{"formula": "AuCu₂Te₂Se", "sg": "C2/m, No. 12", "case": "(100) facet", "xc": "ML-r2SCAN", "surface energy [J/m2]": 0.16}
{"formula": "melt-quenched amorphous AlSiOx (Al:Si = 57:43)", "xc": "an ML model of a learned potential", "density [g/cm³]": 2.55}
{"formula": "InₓGa₁₋ₓAs (x = 0.1875)–InₓAl₁₋ₓAs (x = 0.25) heterointerface (substrate: InP(001))", "xc": "ML-HSE06 + spin-orbit coupling", "remark": "this method failed a lab check", "electron barrier from the first layer into the second [eV]": 0.72}
{"formula": "Al₄Cr", "sg": "I4/m, No. 87", "case": "single Al ↔ Cr site swap, charge: 0", "xc": "ML-r2SCAN", "energy to exchange two nearby atoms [eV]": 1.01}